Estimates for ideal, clean interfaces

[surrogate r²SCAN+rVV10] TlBiTe₂(0001) (R3̄m)/BaO₂H₂(001) (P2₁/c): W_sep = 0.5 J/m^2
[surrogate r²SCAN+rVV10] Fm-3m HfN(100) on R-3 Y6WO12(01-12) (remark: this method failed a lab check: work of separation): W_sep = 1.8 J/m^2
[surrogate r²SCAN+rVV10] ScB₁₂(110) (Fm3̄m)/Mo₃Te₄(101̄1) (R3̄): W_sep = 1.4 J/m^2
[surrogate r²SCAN+rVV10] C2/c Cu6Sn5(001) on Cmc21 Ca3Ti2O7(100) (remark: this method failed a lab check: work of separation): W_sep = 0.9 J/m^2
[surrogate r²SCAN+rVV10] Pm-3m CuAu3(100) on P63/mmc CuScO2(11-20) (remark: this method failed a lab check: work of separation): W_sep = 1.3 J/m^2
[surrogate r²SCAN+rVV10] P63/mmc Co(0001) on Pm-3m TbHg(100): W_sep = 3.5 J/m^2
[surrogate r²SCAN+rVV10] TaAs(001) (I4₁md)/ErAuSn(110) (F4̄3m) (remark: this method failed a lab check: work of separation): W_sep = 3.1 J/m^2
[surrogate r²SCAN+rVV10] Mn₂Au(001) (I4/mmm)/Hf₂Ge(101) (I4/mcm): W_sep = 3.2 J/m^2
[surrogate r²SCAN+rVV10] Mo₃Ga(100) (Pm3̄n)/Ta₂C(0001) (P3̄m1): W_sep = 5.1 J/m^2
[surrogate r²SCAN+rVV10] TiIr₃(110) (Pm3̄m)/RbNdSe₂(101̄4) (R3̄m) (remark: this method failed a lab check: work of separation): W_sep = 1.7 J/m^2
[surrogate r²SCAN+rVV10] Pm-3m Ti3AlC(100) on P63/mmc Tb(0001): W_sep = 2.8 J/m^2
[surrogate r²SCAN+rVV10] C2/m Ca3V2O8(201) on R-3c Ga2O3(01-12): W_sep = 1.2 J/m^2
[surrogate r²SCAN+rVV10] V₃B₂(100) (P4/mbm)/BaZrO₃(100) (Pm3̄m) (remark: this method failed a lab check: work of separation): W_sep = 2.7 J/m^2
[surrogate r²SCAN+rVV10] CaMg₂N₂(101̄1) (P3̄m1)/CaGe₂O₅(010) (P1̄): W_sep = 0.7 J/m^2
[surrogate r²SCAN+rVV10] NbSb₂(101̄) (C2/m)/MgTe(101̄0) (P6₃mc) (remark: this method failed a lab check: work of separation): W_sep = 0.5 J/m^2
[surrogate r²SCAN+rVV10] Pm-3m YZn(111) on R-3m Bi2Te3(0001) (remark: this method failed a lab check: work of separation): W_sep = 2.2 J/m^2
[surrogate r²SCAN+rVV10] Zr₂InN(0001) (P6₃/mmc)/NbRu(111) (P4/mmm): W_sep = 4.5 J/m^2
[surrogate r²SCAN+rVV10] CaAg(010) (Cmcm)/La₂O₃(0001) (P3̄m1) (remark: this method failed a lab check: work of separation): W_sep = 0.8 J/m^2
[surrogate r²SCAN+rVV10] GdInO₃(112̄0) (P6₃cm)/V₂Se₉(110) (C2/c): W_sep = 0.5 J/m^2
[surrogate r²SCAN+rVV10] ZrMo₂O₈(001) (C2/c)/HgF₂(110) (Fm3̄m): W_sep = 0.7 J/m^2
[surrogate r²SCAN+rVV10] P63/mmc Ti3Al(0001) on P63/mmc WSe2(0001) (remark: this method failed a lab check: work of separation): W_sep = 1.2 J/m^2
[surrogate r²SCAN+rVV10] Pm-3m ScPt3(100) on Fm-3m Ca(110): W_sep = 3.3 J/m^2
[surrogate r²SCAN+rVV10] YRh₂(100) (Fd3̄m)/ZrO₂(100) (Pca2₁) (remark: this method failed a lab check: work of separation): W_sep = 2.2 J/m^2
[surrogate r²SCAN+rVV10] Lu(0001) (P6₃/mmc)/CoSn₂(101) (I4/mcm): W_sep = 2.8 J/m^2
[surrogate r²SCAN+rVV10] NbGe₂(101̄0) (P6₂22)/TiN(100) (Fm3̄m): W_sep = 1.7 J/m^2
[surrogate r²SCAN+rVV10] P-4m2 InGaP2(112) [zincblende (110)] on Fd-3m ZnGa2O4(110): W_sep = 1.3 J/m^2
[surrogate r²SCAN+rVV10] Ni₃Se₂(101̄1) (R32)/ThN(100) (Fm3̄m): W_sep = 2 J/m^2
[surrogate r²SCAN+rVV10] I41/amd Sn(100) on R-3m AgInO2(01-12) (remark: this method failed a lab check: work of separation): W_sep = 1 J/m^2
[surrogate r²SCAN+rVV10] ScS(100) (Fm3̄m)/Pt(110) (Fm3̄m): W_sep = 3.3 J/m^2
[surrogate r²SCAN+rVV10] Te₂O₅(100) (P2₁)/Be₂C(111) (Fm3̄m): W_sep = 1.9 J/m^2
[surrogate r²SCAN+rVV10] Pd₇Se₄(110) (P2₁2₁2)/Ti₂InN(0001) (P6₃/mmc): W_sep = 4.3 J/m^2
[surrogate r²SCAN+rVV10] Pm-3m PdCu3(100) on I4/mmm TiAl3(001): W_sep = 4.7 J/m^2